Learned estimates of DFT results for materials that may not exist (not simulated directly)

ML-HSE06, on the structure from r2SCAN, of the electrons alone, at long wavelengths run on BaCaMn4Sn2S12 (Cc) finished: birefringence magnitude = 0.313
ML-HSE06 run on Ca3SiO6 (C2, no. 5) finished: birefringence magnitude = 0.040
ML-HSE06+D3, of the electrons alone, at long wavelengths run on AlS (aluminium monosulfide) (R3m, no. 160) finished: birefringence magnitude = 0.340
ML-r2SCAN run on Cs3MgInSn3 (Pm) finished: birefringence magnitude = 0.832
ML-r2SCANh, of the electrons alone, at long wavelengths run on In2BSb3O12 (P63/m) finished: birefringence magnitude = 0.044
ML-r2SCAN run on Na2AgSb (Fm-3m, no. 225) finished: birefringence magnitude = 0.107
ML-r2SCAN run on Nb2In6SiSe2S10 (Pccm, no. 49) finished: birefringence magnitude = 0.228
ML-r2SCAN run on LiScTe2 (Cc, no. 9) finished: birefringence magnitude = 0.296
ML-r2SCAN run on SrCa2MgSi2O8 (P-3, no. 147) finished: birefringence magnitude = 0.024
ML-HSE06 run on Cs2WCl6 (Fm-3m) finished: birefringence magnitude = 0.000
ML-r2SCAN run on RbCa3H3Pt3F19 (Cm, no. 8) finished: birefringence magnitude = 0.132
ML-r2SCAN run on Sr2CaB3W2C10N9 (Pnma, no. 62) finished: birefringence magnitude = 0.132
ML-HSE06 run on Y5Ir2O12 (Pmn21) finished: birefringence magnitude = 0.513
ML-r2SCAN run on Ge2N3H (R3) finished: birefringence magnitude = 0.032
ML-r2SCAN, of the electrons alone, at long wavelengths run on Cs9AgAt3NO6 (P21, no. 4) finished: birefringence magnitude = 0.037
ML-HSE06 run on Tl3ScCl6 (Fm-3m, no. 225) finished: birefringence magnitude = 0.022